LiTa3O8 in Pm by ML-r²SCAN+SOC → r2SCAN Eg w/ SOC 3.69 eV
Ba₂Ag₆ZnCu in #166 by ML-r²SCAN → ρλ 21.3 ×10⁻¹⁶ Ω m²
Sc₄Ni₂RhCd in #166 by ML-r²SCAN → TD 339 K
PF3 in Pnma by ML-r²SCAN+rVV10 → electron effective mass along c 2.47 mₑ
Cs₂CaMgMn₂Sb₄ in #132 by ML-r²SCAN → saturation magnetization 0.299 T
Sr6PdSb2 in P-62m by ML-r²SCAN+rVV10 → E_coh per atom 3.25 eV atom⁻¹
Ta₇OsRuRh₇O₂₄ in #12 by ML-r²SCAN → double refraction 0.243
Ag₂La₄O₇ in #2 by ML-r²SCAN shifted to the HSE06 gap → predicted optical absorption onset relative to Eg 0.327 eV